Rough figures, taken from calculations and perturbed at random

formula & space group & system & method & remark & result \\
\hline
SiGe & F-43m & interstitial Cr atom [+1], ordered zinc-blende, unpaired electrons: 5 & approximate HSE06 & - & migration energy (in all three dimensions) 0.54 eV \\
h-BN & P63/mmc & carbon on the nitrogen site paired with magnesium replacing a boron atom & approximate HSE06 & C_N–Mg_B(-1) has rearranged away from the named sites & stabilization energy of the pair in C_N(0) + Mg_B(-1) → C_N–Mg_B(-1) 0.68 eV \\
HfZrO4 & Pc & vacancy on the Hf site next to a H atom at an interstitial site, an ordered alloy & approximate HSE06 & the host may rearrange around v_Hf–H_i(+2); a lower state of v_Hf–H_i(+2) may be missing; the host may rearrange around v_Hf–H_i(+1) & location of ε(+2/+1) above the valence band edge 0.08 eV \\
3C-SiC & - & substitutional Al on the Si site and B on the C sublattice side by side & approximate HSE06 & Al_Si(0) may not be converged & neutral-state association energy 1.52 eV \\
monoclinic HfO2 & - & S substituting for O immediately neighbouring an interstitial F atom & approximate HSE06 & S_O–F_i(+5) can rearrange into a lower defect; the host may rearrange around S_O–F_i(+5); S_O–F_i(+5) may not be converged; S_O–F_i can rearrange into a lower defect; the host may rearrange around S_O(+6); S_O(+6) may not be converged; F_i can rearrange into a lower defect & defect-pair binding energy for S_O(+6) + F_i(-1) → S_O–F_i(+5) 3.06 eV \\
wurtzite GaN & - & one In atom in place of a host Ga atom as a nearest neighbour of one Mn atom in place of a host Ga atom & approximate HSE06 & - & binding energy evaluated at the conduction band's bottom -0.18 eV \\
monoclinic ZrO2 & P21/c & Ca on Zr's site next to Y on Zr's site & approximate HSE06 & the host may rearrange around Ca_Zr–Y_Zr(-1) & transition level for -1/-3 relative to the VBM 1.73 eV \\
silicon & - & single C atom replacing Si and the Fe interstitial side by side & approximate HSE06 & - & binding energy with pair and constituents neutral 0.11 eV \\
quartz (SiO2) & P3221 & complex of Hf at a site normally held by Si and the Al-on-Si substitution at nearest-neighbour separation & approximate HSE06 & - & transition level above valence band (0/-1) 2.03 eV \\
BAs & - & Ca_B–V_B pair in the -4 charge state, zinc-blende & approximate r2SCAN & The guest and the vacancy have formal charges of one sign, so they may repel, and be kept together only by the definition; The r2SCAN search in 216 sites also met a path whose top is at only about 3.2 eV & kinetic barrier to long-range diffusion (in all three dimensions) 3.88 eV \\
zinc-blende GaAs & - & Se_As-Se_As pair & approximate HSE06 & - & binding energy (positive if they attract) (Se_As(+1) + Se_As(+1) → Se_As–Se_As(+2)) -0.22 eV \\
2H-WSe2 & P63/mmc & complex of a vacant Se site and Nb on the W sublattice at nearest-neighbour separation & approximate HSE06 & - & binding energy (positive if they attract) (between neutral defects) -0.3 eV \\